Surrogate-model predictions

Compound, Case, Theory, Remark, Result
monoclinic HfO2, B substituting for Hf next to a Lu_Hf substitution, estimated HSE06, -, binding energy (positive if they attract) (B_Hf(+1) + Lu_Hf(-1) → B_Hf–Lu_Hf(0)) 1.26 eV
3C-SiC, B_Si-Pd_Si pair, estimated HSE06, shallow levels aren't counted, transition level for -1/-2 relative to the VBM 1.46 eV